Estimated by a model fitted to DFT

- fcc Au (111)/rhombohedral TlSbTe$_2$ (0001) interface: ML-r2SCAN+rVV10 (remark: this method failed a lab check: work of separation) work of separation 0.72 J/m²
- cubic LuMg (110)/cubic Ir (111) interface: ML-r2SCAN+rVV10 work of separation 4.61 J/m²
- cubic ZrRu (110)/cubic BaO (100) interface: ML-r2SCAN+rVV10 (remark: this method failed a lab check: work of separation) work of separation 1.27 J/m²
- monoclinic Ni$_3$Sn$_4$ (20$\bar{1}$)/tetragonal CuAu (110) interface: ML-r2SCAN+rVV10 work of separation 2.23 J/m²
- fcc Pd (110)/cubic InP (110) interface: ML-r2SCAN+rVV10 (remark: this method failed a lab check: work of separation) work of separation 3 J/m²
- orthorhombic CaAg (010)/rock-salt TbAs (100) interface: ML-r2SCAN+rVV10 work of separation 1.29 J/m²
- Au (111)–ZrN (110) interface: ML-r2SCAN+rVV10 (remark: this method has passed no lab check, and failed one on pairs that react) work of separation 2.88 J/m²
- α-Ti$_3$AlC$_2$ (0001)/cubic ZnSe (111)A interface: ML-r2SCAN+rVV10 (remark: this method failed a lab check: work of separation) work of separation 2.64 J/m²